Approximate values from a learned model for possibly hypothetical materials (not calculations).

Formula & Space group & Case & Method & Result \\
\hline
PaTiO₄Cl & #12 & - & ML-r2SCAN meta-GGA & isotopically pure average lattice thermal conductivity at 300 K (r2SCAN, BTE) 3.10 W m-1 K-1 \\
C₁₁H₁₆BNO₄ & #4 & 300 K & ML-r2SCAN meta-GGA & phonon thermal conductivity of the isotopically pure crystal 1.35 W m-1 K-1 \\